Rough figures, taken from calculations and perturbed at random

θ-Al2O3 (C2/m), Hf on Al's site next to interstitial H by approximate hybrid DFT (HSE06) → acceptor level (0/-) above E$_v$ 6.48 eV
wurtzite AlN (P63mc), vacancy of Al next to a vacancy of N by approximate hybrid DFT (HSE06) → double acceptor level (-/2-) above E$_v$ 1.77 eV
4H-SiC (P63mc), As on Si's site next to a vacancy of Si by approximate hybrid DFT (HSE06) (remark: As_Si–v_Si can rearrange into a lower defect) → triple acceptor level (2-/3-) above E$_v$ 3.19 eV
monoclinic gallia, substitutional C on the O site paired with substitutional C on the O site by approximate hybrid DFT (HSE06) (remark: C_O–C_O(+4) may not be converged; the host may rearrange around C_O–C_O(+4)) → transition level (4+/2+) above E$_v$ 1.84 eV